KTlO [C2/m, no. 12] was studied in ML-r2SCAN shifted to the HSE06 gap, where its static index of refraction (electronic only) equals 2.22.

C2H11Sb9O8 [Cc, no. 9] was studied in ML-r2SCAN+rVV10, where its ΔE(VB1–VB2) equals 0.005 eV.

Within ML-r2SCAN+U, Rb2NaCrO4 [P21, no. 4] is found to have a separation between the lowest conduction band and the next one of the same spin of 0.01 eV.

IAgAu [P-6m2, no. 187] was studied in ML-DFT-r2SCAN, where its average speed of sound equals 1.139 km/s.

Within ML-DFT-r2SCAN, Mg2Ag3TaO6 [C2/m, no. 12] (absolute temperature 300 K) is found to have an upper cut-off frequency enclosing 50% of the integrated spectral thermal conductivity κ(ω) of 68.6 cm^-1.

Within ML-DFT-r2SCAN, Ca31ZnO32 [Pm-3m, no. 221] is found to have a ΔE(VB1–VB2) of 0.000 eV.

BaAgSeF [P4/nmm, no. 129] was studied in ML-DFT-r2SCAN, where its dimensionless Fröhlich coupling strength for electrons equals 1.79.

Sr7Mg(NiO3)6 [R-3] was studied in ML-DFT-r2SCAN, where its formation energy E_f calculated with spin–orbit coupling (SOC) equals -2.12 eV per atom.

Within ML-DFT-r2SCAN, Hf2Pt3CuSi4 [P-4m2, no. 115] is found to have a dip reflectivity R_dip of 46.0 %.

Within ML-DFT-r2SCAN, CsReS4 [Pnma, no. 62] is found to have a stiffness matrix element C11 of 25 GPa.

Within ML-DFT-r2SCAN, AcCoSnSb [Cmcm, no. 63] is found to have a spin-orbit-corrected cohesive energy E_coh of 4.04 eV per atom.

Cd2BaSe3 [Cc, no. 9] was studied in ML-DFT-r2SCAN, where its modulus of elasticity in tension equals 33.6 GPa.

ordered CdAs0.25P0.75 [P21, no. 4] was studied in ML-r2SCAN+rVV10 shifted to the HSE06 gap, where its absorption coefficient at 589 nm from direct transitions equals 14.9 per μm.

Pt5Sn2 [C2/c] was studied in ML-DFT-r2SCAN, where its reflectance at 633 nm equals 59.4 %.

KAs2O4(PO4) [C2/c, no. 15] was studied in ML-r2SCAN with spin–orbit coupling, where its VB spin splitting equals 0.00 meV.

Within ML-r2SCAN with spin–orbit coupling, K2ThSnTe4 [P2/m, no. 10] is found to have a VB spin splitting of 0.00 meV.

Interstitial H in Ga27As26N [P1, no. 1] (defect formation energy minimized over growth conditions) was studied in ML-r2SCAN with HSE06 band edges (remark: further charges may be stable), where its energy of formation for net charge 0 with the electron chemical potential at the VBM equals 1.43 eV.

Ca5VP4 [R-3m, no. 166] was studied in ML-r2SCAN+rVV10 shifted to the HSE06 gap, where its absorption coefficient at 589 nm from direct transitions equals 12.8 per μm.

Li3TaTe4 [I-42m, no. 121] was studied in ML-r2SCAN+rVV10 and r2SCAN, where its max. energy harvesting FoM equals 0.21 GPa.

Within ML-DFT-HSE06, CsGaSe3 [P21/c, no. 14] is found to have an α_el of 21.5 Å³ per formula unit.

the NaCl (001) (rock salt structure)–Pd (111) interface was studied in ML-r2SCAN+rVV10, where its interface distance d_int equals 2.75 Å.

Within ML-r2SCAN with HSE06's shift, amorphous Si0.81P0.19OxNy (N/(N+O) = 0.62) (remark: a learned potential made the glass; this method failed a lab check) is found to have an index of refraction at 633 nm of 1.847.

Within ML-r2SCAN with spin–orbit coupling, Bi3I2BrO3 [Fmm2, no. 42] is found to have a spin splitting of the conduction band of 69.4 meV.

Within ML-r2SCAN+rVV10, H20C20Br2O7 [P21] is found to have a predicted minimum direct band gap of 3.11 eV.

Within ML-r2SCAN with spin–orbit coupling, P2NbO7Cl [Cmmm, no. 65] is found to have a VB spin splitting of 0.00 meV.

Within ML-r2SCAN+rVV10, K2NaAlCl6 [P-3m1, no. 164] is found to have an E_CB2 − E_CB1 of 1.51 eV.

Within ML-DFT-r2SCAN, Lu4Mg6Zr4Si11 [I4/mmm, no. 139] is found to have an absorptance averaged over the solar spectrum in the opaque limit of 47.1 %.

Within ML-DFT-r2SCAN, Ti2Zn3In3 [Pmmm, no. 47] is found to have a root-mean-square Fermi velocity of 5.95 ×10⁵ m/s.

Within ML-r2SCAN+rVV10 shifted to the HSE06 gap, C10H8Cl2N2OSFe [P-1] is found to have an index of refraction at 589 nm of 1.91.

Within ML-DFT-r2SCAN, La2Mg9S [Cmmm] is found to have a spin-orbit-corrected cohesive energy E_coh of 2.54 eV per atom.

HgAs2 [P-1, no. 2] was studied in ML-r2SCANh, where its predicted minimum direct band gap equals 1.10 eV.

Na9Ga2P3Se16 [Pmn21, no. 31] was studied in ML-DFT-r2SCAN, where its max. energy harvesting FoM equals 1.11 GPa.